Learned estimates of DFT results for materials that may not exist.

ML-r2SCAN+rVV10 predicts that MgAg₂GeS₄(1 1 0) surface (space group Pc) (from the bulk band edges) has an ionization potential (IP) of 6.24 eV.
ML-HSE06 + SOC gives the interface of Ga₀.₈₁₂₅Al₀.₁₈₇₅P with In₀.₂₅Ga₀.₇₅As₀.₂₅P₀.₇₅, strained to GaAs (001) (remark: this method failed a lab check) a conduction band lineup (second layer measured from the first layer) of 0.20 eV.
ML-r2SCAN+rVV10 with HSE06 band edges predicts that the ZrTe₃(001)/AlF₃(01-12) interface (remark: this method failed a lab check) has a ΦBn of 2.14 eV.
ML-HSE06 predicts that lanthanum gadolinium tantalum oxide (LaGd₃Ta₁₂O₃₆) (space group Cm) has an estimated energy band gap of 4.90 eV.
ML-r2SCAN predicts that Ba3Co(GeN)3 (space group P63/m) has an estimated energy band gap of 0.07 eV.
ML-r2SCAN gives amorphous Ta78Nb13Ba9 oxide (remark: a learned potential made the glass) a static dielectric constant of 19.4.
ML-r2SCAN+D4 predicts that the (1 1 0) surface plane of sodium copper hafnium sulfide (NaCuHfS₃) (space group Cmcm) has an ionization potential (IP) of 4.33 eV.
ML-r2SCAN gives ScCuZn intermetallic (space group P3m1) a ħω_p of 4.67 eV.